Estimates from a network trained on simulations for materials that may not exist (not simulated directly):

When non-crystalline Zr0.68Mo0.21Hf0.05N0.06 is calculated with ML-r2SCAN meta-GGA (remark: a learned potential made the glass), the density (d) is 7.46 g/cm3.

We ran ML-r²SCAN+rVV10 on non-crystalline La0.76Ba0.12Hf0.12O1.5 (remark: a learned potential made the glass) and found that its density (d) is 6.43 g/cm3.

We ran ML-r²SCAN+rVV10 on amorphous Si94Al6 oxynitride with 11% N (remark: a learned potential made the glass) and found that its density (d) is 2.35 g/cm3.

When non-crystalline B0.76W0.19Al0.05O1.79 is calculated with ML-r²SCAN+rVV10 (remark: a learned potential made the glass), the density (d) is 3.11 g/cm3.

We ran ML-r2SCAN meta-GGA on a-Fe0.45Co0.43B0.12 (remark: a learned potential made the glass) and found that its density (d) is 7.98 g/cm3.

When non-crystalline Ge0.52Si0.48O2 is calculated with ML-r²SCAN+rVV10 (remark: a learned potential made the glass), the density (d) is 2.97 g/cm3.

When non-crystalline As0.46Te0.35Se0.19 is calculated with ML-r²SCAN+rVV10 (remark: a learned potential made the glass), the density (d) is 5.06 g/cm3.

We ran ML-r2SCAN meta-GGA on amorphous Si64Cu23N7Nb6 (remark: a learned potential made the glass) and found that its density (d) is 4.54 g/cm3.

When non-crystalline In0.03Ge0.39Te0.56Se0.02 is calculated with ML-r²SCAN+rVV10 (remark: a learned potential made the glass), the density (d) is 5.50 g/cm3.

We ran ML-r²SCAN+rVV10 on amorphous Pb59W32Se9 oxide (remark: a learned potential made the glass) and found that its density (d) is 7.45 g/cm3.

We ran ML-r²SCAN+rVV10 on amorphous La48Si22Al18Zr12 oxide (remark: a learned potential made the glass) and found that its density (d) is 5.01 g/cm3.

We ran ML-r²SCAN+rVV10 on non-crystalline Sb0.04Te0.91Se0.05 (remark: a learned potential made the glass) and found that its density (d) is 5.75 g/cm3.

When non-crystalline La0.59Zr0.41O1.705 is calculated with ML-r²SCAN+rVV10 (remark: a learned potential made the glass), the density (d) is 5.94 g/cm3.

We ran ML-r²SCAN+rVV10 on non-crystalline Al0.48K0.29Si0.23O1.325 (remark: a learned potential made the glass) and found that its density (d) is 2.42 g/cm3.

We ran ML-r²SCAN+rVV10 on non-crystalline Ge0.14As0.08Te0.7Se0.08 (remark: a learned potential made the glass) and found that its density (d) is 5.35 g/cm3.

We ran ML-r²SCAN+rVV10 on amorphous Zr88La7Sc5 oxynitride with 20% N (remark: a learned potential made the glass) and found that its density (d) is 5.53 g/cm3.